According to ML-r2SCAN, TaAgS<sub>3</sub> (Pnma, #62) has an electronic dielectric constant of 9.8. According to ML-r2SCAN+rVV10 with HSE06 band edges, a CoGa<sub>3</sub>(100) (P4<sub>2</sub>/mnm) contact to GeO<sub>2</sub>(100) (P4<sub>2</sub>/mnm) (remark: this method failed a lab check) has an n-SBH of 0.04 eV. At the ML-HSE06 level, Hf<sub>3</sub>Ni<sub>2</sub>O<sub>8</sub>(021) surface (C2/m, #12) (from the bulk band edges) shows an ionisation energy of 7.57 eV. According to ML-r2SCAN, Cu8AgGa7O16 (P1) has a compression modulus of 98 GPa. According to ML-r2SCAN, AlLaN<sub>2</sub> (Pbca, #61) has a compression modulus of 138 GPa. At the ML-r2SCAN+rVV10 with HSE06 band edges level, Fm-3m TbTe(100) on P63mc BeO(10-10) (remark: this method failed a lab check; 4f levels left out) shows an n-SBH of 4.27 eV. According to ML-r2SCAN, a-Al-Nb-O (cation ratio Al:Nb = 89:11) (remark: a learned potential made the glass) has a static dielectric constant of 10.1. At the ML-r2SCAN+rVV10 with HSE06 band edges level, R-3m NaYS2(0001) on Pnnm CaBr2(110) shows a barrier height for holes going from NaYS<sub>2</sub> to CaBr<sub>2</sub> of 2.67 eV. At the ML-r2SCAN+rVV10 level, MnAt2 (R-3m) shows an average electron effective mass of 1.44 m₀. According to ML-r2SCAN, InPt<sub>2</sub>Ba<sub>2</sub> (C2/c, #15) has a compression modulus of 56 GPa. According to ML-r2SCAN, ZrCo3Ga2 (P6/mmm) has a compression modulus of 153 GPa. At the ML-r2SCAN level, In<sub>3</sub>O<sub>4</sub>I (Cmcm, #63) shows an electronic dielectric permittivity ε<sub>el</sub> (r2SCAN meta-GGA) of 4.66. At the ML-r2SCAN+D3 level, a-Se-Ge-Sb-S (14 at.% Ge, 10 at.% Sb and 8 at.% S, balance Se) (remark: a learned potential made the glass) shows an energy of formation (E<sub>form</sub>) of -0.10 eV per atom. At the ML-HSE06 with spin–orbit coupling level, Zn0.25Mg0.75S0.5625Se0.4375/Al0.875Ga0.125As0.9375P0.0625 on Ge(110) (remark: this method failed a lab check) shows a barrier height for holes going from Zn<sub>0.25</sub>Mg<sub>0.75</sub>S<sub>0.5625</sub>Se<sub>0.4375</sub> to Al<sub>0.875</sub>Ga<sub>0.125</sub>As<sub>0.9375</sub>P<sub>0.0625</sub> of -1.63 eV. According to ML-r2SCAN+rVV10 and HSE06, SnHfO<sub>4</sub> (Pca2<sub>1</sub>, #29) has an electronic dielectric constant of 4.04. According to ML-r2SCAN+rVV10 with HSE06 band edges, the Al(100)/monolayer PtS<sub>2</sub> junction (remark: this method failed a lab check) has an n-SBH of 1.09 eV. According to ML-HSE06, Mo<sub>3</sub>Bi<sub>2</sub>O<sub>12</sub> (P-42<sub>1</sub>m, #113) has an electronic dielectric constant of 4.25. At the ML-HSEsol level, LiAlS2 (P-4m2) shows a static relative permittivity of 6.32. At the ML-r2SCAN level, RuOsAg<sub>4</sub>Rb<sub>4</sub>O<sub>8</sub> (P-1, #2) shows a compression modulus of 36.5 GPa. At the ML-r2SCAN+rVV10 level, Ni(111) on WB(112) (α-MoB structure) (remark: this method failed a lab check) shows a separation work of 4.52 J m⁻². At the ML model of a dielectric-dependent hybrid with spin–orbit coupling level, the LaLuO<sub>3</sub>/BaSnO<sub>3</sub> heterojunction (substrate: La<sub>0.5</sub>Bi<sub>0.5</sub>In<sub>0.5</sub>Y<sub>0.5</sub>O<sub>3</sub>(001)) (remark: this method failed a lab check) shows a barrier height for holes going from LaLuO<sub>3</sub> to BaSnO<sub>3</sub> of 0.82 eV. At the ML-r2SCAN level, Mn4GaAl (P4/mcc) shows an E<sub>f</sub> of -0.15 eV per atom. According to ML-r2SCAN+rVV10, a Tm(0001) (P6<sub>3</sub>/mmc)/NiSb(10-10) (P6<sub>3</sub>/mmc) stack (remark: this method failed a lab check) has an ideal work of separation (W<sub>sep</sub>) of 2.79 J m⁻². According to ML-r2SCAN+rVV10, Zn<sub>4</sub>Mg<sub>2</sub>LuAgTe<sub>8</sub> (P-3m1, #164) has a compression modulus of 49.2 GPa.